These calculated values have been blurred a little, so none is exact.

The approximate DFT (r2SCAN) 3D migration barrier for diffusion of interstitial C in zinc blende gallium(III) phosphide (net charge 0) is 0.55 eV.
Here the conduction-band edge of Si0.78125Ge0.15625Sn0.0625 above that of Si0.65625Ge0.34375 for SiGe (34.375% Ge)/Si0.78125Ge0.15625Sn0.0625 (substrate: Si0.5Ge0.5(001)) is given by approximate HSE06 + SOC as about 0.37 eV.
Method: approximate DFT (r2SCAN); property: minimum energy found with respect to the nearest pair for charge 0 and defect–defect distance 4.7 Å; structure: Ga-site Be complexed with As-site S (Be_Ga–S_As) in zinc blende gallium(III) arsenide; value: about 0.22 eV.
We consider Ga-site B complexed with Li at an interstitial site (B_Ga–Li_i) in alpha-gallium(III) nitride, for which the approximate hybrid DFT (HSE06) pairing energy (neutral pair from neutral constituents, positive if bound) is about -0.01 eV.
Result for lithium oxide (111) covered by titanium aluminide (101) (remark: this method failed a lab check: a work of adhesion's change between two substrates), approximate r²SCAN+rVV10 level, work of separation: about 0.60 J/m2.
For the interfacial segregation energy relative to bulk AlAs for AlAs on (001) GaAs with P substitution for As at the interface (0.78×10¹⁴ per cm²), the approximate DFT (r2SCAN) value is 0.1 eV.
For antisite Si on the C sublattice complexed with Si-site vanadium in 4H-silicon carbide, the approximate hybrid DFT (HSE06) (+/0) defect level above the top of the valence band is 1.01 eV.
Note that the approximate hybrid DFT (HSE06) (2-/3-) defect level above the top of the valence band for Mg-site B complexed with Mg-site Ti (B_Mg–Ti_Mg) in B1 magnesia (remark: B_Mg–Ti_Mg(-2) has rearranged away from the named sites; the host may rearrange around B_Mg–Ti_Mg(-2); some electrons of B_Mg–Ti_Mg(-2) may be the host's own; B_Mg–Ti_Mg(-3) can rearrange into a lower defect; B_Mg–Ti_Mg(-3) has rearranged away from the named sites; the host may rearrange around B_Mg–Ti_Mg(-3); some electrons of B_Mg–Ti_Mg(-3) may be the host's own; B_Mg–Ti_Mg can rearrange into a lower defect) is 6.4 eV.
Turning to Ga-site Ca complexed with Ga-site Mg (Ca_Ga–Mg_Ga) in β-gallium(III) oxide (C2/m, no. 12), the approximate hybrid DFT (HSE06) pairing energy (neutral pair from neutral constituents, positive if bound) amounts to about 0.15 eV.
For a system consisting of the tetragonal strontium peroxide (001)/trigonal Hf2N2S (01-11) interface, the approximate r²SCAN+rVV10 with HSE06 band edges valence-band edge of SrO2 above that of Hf2N2S is -2.71 eV.
For O-site N complexed with Hf-site W (N_O–W_Hf) in ordered Hf0.5Zr0.5O2 (Pc, no. 7, an ordered alloy) (remark: some electrons of N_O–W_Hf(-4) may be the host's own; some electrons of N_O–W_Hf(-5) may be the host's own; N_O–W_Hf(-5) may not be converged; a level of N_O–W_Hf may be missing), approximate DFT (r2SCAN) gives the (4-/5-) defect level above the top of the valence band as about 4.68 eV.
The approximate r²SCAN (VASP, on a learned potential's structure, coarse mesh) prediction for the segregation energy per defect of the C-doped Mo Σ7(123) grain boundary (structure II, C at interstitial position 1 and C replacing the tight-site Mo atom) is about -1.82 eV.
For reference, the approximate HSE06 + SOC conduction-band edge of In0.0625Al0.3125Ga0.625Sb above that of InAs0.8125P0.1875 for InAs0.8125P0.1875/In0.0625Al0.3125Ga0.625Sb on GaSb(001) is 1.02 eV.
The entry for F on O's site next to Hf on Y's site in cubic Y2O3 (Ia-3) records the approximate hybrid DFT (HSE06) pairing energy (neutral pair from neutral constituents, positive if bound) as about 0.2 eV.
Estimated interfacial segregation energy relative to bulk GaAs for B in place of Ga or In at the interface of In0.5Ga0.5P on GaAs(001) (0.78×10¹⁴ per cm²) (approximate DFT (r2SCAN)): -0.10 eV.
With exchange and correlation described by approximate r²SCAN+rVV10 with HSE06 band edges, the conduction-band edge of CdCN2 above that of Cu2ZnSnS4 for the rhombohedral cadmium cyanamide (01-12)/kesterite CZTS (100) interface is about 1.4 eV.
Within the approximate DFT (r2SCAN) approximation, the (0 0 1) in-plane migration barrier for diffusion of interstitial Pd in hexagonal boron nitride (net charge 0) takes the value about 0.1 eV.
